Neural-network predictions for real and hypothetical materials (not calculations)

Crystal  Symmetry  Case  Functional  Remark  Result
KCdP  No. 194  -  ML-HSE  -  electronic permittivity 7.41
amorphous Ti52Ba48 oxide  -  -  ML-r2SCAN+rVV10  a learned potential made the glass  density 4.65 g/cm³
Ca3CuAg2  No. 62  -  ML-r²SCAN  -  plasma frequency 3.19 eV
HoNi2Si2  No. 139  -  ML-GGA-PBEsol  -  resistivity at 300 K 15.0 μΩ cm
Dy2S4O11  No. 15  -  ML-r²SCAN  -  shear modulus 33.9 GPa
CuPO3  R-3  -  ML-r²SCAN  -  formation energy -1.66 eV/atom
P-3m1 CaI2(0001) on Pnma BaCO3(100)  -  -  ML-r2SCAN+rVV10 with HSE06 band edges  -  valence offset (film less substrate) -0.01 eV
K5AgO2Se  P4/mmm  (103) surface, from the bulk band edges  ML-r²SCAN  -  ionization potential 2.19 eV
TiSn2O6  No. 136  (110) surface, from the bulk band edges  ML-HSE  -  ionization potential 8.76 eV
Mn2AlCr3Se8  No. 166  carriers: holes  ML-HSE06 with spin-orbit coupling where it matters, averaged at 300 K, over all directions  -  mean hole mass in HSE06 1.12 mₑ
BaAlON  No. 29  Al(Ba)  ML-HSE  further charges may be stable  transition level above valence band (+1/0) 2.58 eV
In0.6875Ga0.3125As0.1875P0.8125/InAs (substrate: GaAs(001))  -  -  ML-HSE06+SOC  this method failed a lab check  electron barrier from the first layer into the second -0.50 eV
C12H28N6NiAu2  No. 2  -  ML-r2SCAN+rVV10  -  electron effective mass 3.5 m_e
Eu on AlGaN2(0001)  -  -  ML-r²SCAN  -  interface energy 0.12 J/m²
Pa-3 PtAs2(110) on I41/a ZrGeO4(112)  -  -  ML-r2SCAN+rVV10 with HSE06 band edges  -  valence offset (film less substrate) 2.90 eV
amorphous Hf37N48Si15  -  -  ML-r²SCAN  a learned potential made the glass; the modulus is about 15% above a fully relaxed glass's  Young's modulus 182 GPa
SrSnO3/CaGeO3 (substrate: AgNbO3(001))  -  -  an ML model of a dielectric-dependent hybrid+SOC  this method failed a lab check  electron barrier from the first layer into the second -0.37 eV
P-3m1 SrMg2Sb2(0001) on Pmc21 ScAlN2(010) [wurtzite (10-10)], lattice match 2  -  -  ML-r2SCAN+rVV10 with HSE06 band edges  -  valence offset (film less substrate) 1.79 eV
Zn3BeO4  No. 31  Cl(O)  ML-HSE  further charges may be stable  transition level above valence band (0/-1) 3.87 eV
Ti24In8C3N  No. 225  -  ML-r²SCAN  -  shear modulus 61 GPa
Cu2CdSiSe2S2  No. 5  As(S)  ML-r2SCAN with HSE06 band edges  further charges may be stable  transition level above valence band (0/-1) 0.80 eV
GaVMoO7  No. 2  -  ML-r2SCAN+U  without LO-TO splitting  highest zone-center phonon 1038 cm-1
Cmc21 BaMgF4(010) on C2/m AlWO4(20-1)  -  -  ML-r2SCAN+rVV10  this method failed a lab check  work of separation 0.46 J/m²
Na2Li3B5Te4Se6  No. 2  -  ML-GGA-PBEsol  -  formation energy -0.44 eV/atom
NbSr3  No. 166  (11-20) surface  ML-r²SCAN  -  surface energy 0.44 J/m2
Ba impurity in Al at T = 500 K  -  -  ML-r²SCAN  -  free energy of segregation to grain boundaries -2.25 eV
LaY2Al2  No. 127  (211) surface  ML-r²SCAN  -  surface energy 1.09 J/m2
Si0.63Sr0.37O1.247N0.255 glass  -  -  ML-r²SCAN  a learned potential made the glass  formation energy -2.75 eV/atom
Lu(SeO3)F  No. 11  V(F)  ML-DD-RSH-CAM  further charges may be stable  transition level above valence band (+1/0) 5.47 eV
P4/nmm ZrS(001)/Pn-3m SiC2N4(111) stack  -  -  ML-r2SCAN+rVV10 with HSE06 band edges  this method failed a lab check  electron barrier 2.25 eV
Tl2Cr2ScSe6  I-42d  -  ML-HSE  -  estimated band gap 0.00 eV
amorphous Hf82Pb18 oxide  -  -  ML-r2SCAN+rVV10  a learned potential made the glass  Young's modulus 113 GPa